Estimates, from a fitted model

Columns: ML-estimated band gap [eV]; ML-estimated melting point T_m [K]; ML-estimated Debye temperature Θ_D [kelvin]; ML-estimated volume per atom [Å³]; ML-estimated thermal conductivity [W/mK]
Al0.53In0.47As: 1.6 1377 304 24.9 7.8
Cs$_{2}$CdSnSe$_{4}$ (I$\bar{4}$, #82): 2.3 1085 138 34.8 0.63
GePt$_{2}$S$_{6}$: 1.4 1166 257 19.26 18.8
Sn0.54Ge0.46Se: 1.0 866 194 25.1 0.91
BaIn$_{2}$P$_{3.92}$Nb$_{0.08}$O$_{14}$: 4.1 1539 422 13.49 2.86
CoGeN$_{2}$: 1.9 1576 561 10.90 26.4
AgSc0.6Al0.4O2: 3.5 1822 397 12.61 5.0
Dy$_{3}$InS$_{6}$: 2.1 1635 274 22.4 1.33